Surrogate-model predictions for real and hypothetical materials.

Compound  Symmetry  Theory  Cohesive energy (E_coh) [eV/atom]
SnCuCa₂GeAs  P2₁/m  ML-r2SCAN meta-GGA  3.7
Ga₅RuY₃  P-62m  ML-r2SCAN meta-GGA  4.4
Zn₃AgCu₂  P4/mmm  ML-r2SCAN meta-GGA  2.6
Ga₂Rh₅Y  I4/mmm  ML-r2SCAN meta-GGA  5.3
HgGe₂Mo₂As₄  Immm  ML-r²SCAN+rVV10  3.7
BiBa₃As  Pnma  ML-r²SCAN+rVV10  3.7
Be3Se2S  R-3c  ML-r²SCAN+rVV10  4.2
Ga₂Pd₇S₁₀  C2/m  ML-r2SCAN meta-GGA  3.9
Mo₈NiCo₇Sc₈  C2  ML-r2SCAN meta-GGA  4.9
Ca3Sc2P4  Pnnm  ML-r2SCAN meta-GGA  4.5
Ga₂AgLiSe₄  I-4  ML-r2SCAN meta-GGA  3.3
Cu₃SiGe₂Te₄P₂  Cc  ML-r²SCAN+rVV10  3.6
Ca3In6B2Pd3Rh6  P4bm  ML-r2SCAN meta-GGA  4.5
Al₂Hf₂Ca  Cmcm  ML-r2SCAN meta-GGA  4.6
In₄La₂Ba₄Ge₉Sb₂  P6/mmm  ML-r2SCAN meta-GGA  3.8
Co₄In₄Zn₃Hf₆Ba  Pmma  ML-r2SCAN meta-GGA  4.4
CuIr₄  P-3m1  ML-r2SCAN meta-GGA  6.4
V₂₄Al₇YO₇₂  P-1  ML-r2SCAN meta-GGA  6.0
VSnSe₄  C2/m  ML-r²SCAN+rVV10  3.8
SnCu₂BeGdTe₂S₃  C2/m  ML-r²SCAN+rVV10  4.2
Pt9GaAg2  P4/mmm  ML-r2SCAN meta-GGA  5.1
VMo3As2  Immm  ML-r2SCAN meta-GGA  4.8
ZrCu₂K₂S₄  C2/m  ML-r2SCAN meta-GGA  4.3
Be₄AuFe  P-6m2  ML-r2SCAN meta-GGA  4.0